{"compound": "glassy Sb0.71S0.21Ti0.08", "method": "ML-r2SCAN+rVV10", "remark": "a learned potential made the glass", "dens. [g/cc]": 5.43}
{"compound": "Ni/SiGe(110) Schottky contact", "method": "ML-r2SCAN with HSE06 band edges", "remark": "this method failed a lab check", "n-type barrier height [eV]": 0.71}